Neural-network predictions for known or invented materials (not simulated directly)

When Au(111) on top of Sr2TiO4(001) is calculated with ML-r2SCAN+rVV10 with HSE06 band edges, the n-type SBH is 2.09 eV.
We ran ML-r2SCAN+rVV10 with HSE06 band edges on Os(0001) on top of rutile-structured GeO2(101) and found that its n-type SBH is 1.03 eV.
When Au(111) on LaScO3(010) (orthorhombic perovskite structure) is calculated with ML-r2SCAN+rVV10 with HSE06 band edges, the n-type SBH is 3.99 eV.
We ran ML-r2SCAN+rVV10 with HSE06 band edges on Ag(111) on top of CaMoO4(112) and found that its n-type SBH is 0.74 eV.
We ran ML-r2SCAN+rVV10 with HSE06 band edges on Mg(0001) on top of MgGa2O4(001) and found that its n-type SBH is 0.50 eV.
We ran ML-r2SCAN+rVV10 with HSE06 band edges on Ni(111) on top of CaWO4(001) and found that its n-type SBH is 1.36 eV.
We ran ML-r2SCAN+rVV10 with HSE06 band edges on Sb(0001) on top of baddeleyite-structured ZrO2(001) and found that its n-type SBH is 1.53 eV.
We ran ML-r2SCAN+rVV10 with HSE06 band edges on W(110) on top of MgO(110) and found that its n-type SBH is 2.55 eV.
When TiN(001) on top of Li3PO4(110) is calculated with ML-r2SCAN+rVV10 with HSE06 band edges, the n-type SBH is 3.07 eV.
We ran ML-r2SCAN+rVV10 with HSE06 band edges on Co(0001) on top of SrHfO3(001) and found that its n-type SBH is 1.97 eV.
We ran ML-r2SCAN+rVV10 with HSE06 band edges on Be(0001) on top of Sc2Si2O7(110) and found that its n-type SBH is 1.95 eV.
When Sr(001) on top of La2O3(0001) is calculated with ML-r2SCAN+rVV10 with HSE06 band edges, the n-type SBH is 0.70 eV.
When TiAl(101) on MgGa2O4(001) (spinel structure) is calculated with ML-r2SCAN+rVV10 with HSE06 band edges, the n-type SBH is 0.79 eV.
When Sn(100) on ScPO4(100) (zircon structure) is calculated with ML-r2SCAN+rVV10 with HSE06 band edges, the n-type SBH is 2.01 eV.
We ran ML-r2SCAN+rVV10 with HSE06 band edges on Al3Sc(111) on top of tetragonal zirconia-structured HfO2(101) and found that its n-type SBH is 1.87 eV.
We ran ML-r2SCAN+rVV10 with HSE06 band edges on Ga(010) on top of Zr-terminated SrZrO3(101) and found that its n-type SBH is 1.84 eV.
When Os(0001) on TiO2(110) (rutile structure) is calculated with ML-r2SCAN+rVV10 with HSE06 band edges, the n-type SBH is 0.55 eV.
We ran ML-r2SCAN+rVV10 with HSE06 band edges on Cu(111) on Sr-ended SrZrO3(010) (orthorhombic perovskite structure) and found that its n-type SBH is 2.11 eV.
When Cu(111) on top of rutile-structured SiO2(110) is calculated with ML-r2SCAN+rVV10 with HSE06 band edges, the n-type SBH is 3.35 eV.
We ran ML-r2SCAN+rVV10 with HSE06 band edges on Cu3Au(111) on top of InTaO4(010) and found that its n-type SBH is 2.10 eV.
When Au(001) on top of Li2CO3(001) is calculated with ML-r2SCAN+rVV10 with HSE06 band edges, the n-type SBH is 4.46 eV.
When Ru(0001) on top of BeO(11−20) is calculated with ML-r2SCAN+rVV10 with HSE06 band edges, the n-type SBH is 5.32 eV.
We ran ML-r2SCAN+rVV10 with HSE06 band edges on K(110) on top of MgTiO3(0001) and found that its n-type SBH is 0.61 eV.
When Ir(111) on top of SrO-terminated SrTiO3(001) is calculated with ML-r2SCAN+rVV10 with HSE06 band edges, the n-type SBH is 1.84 eV.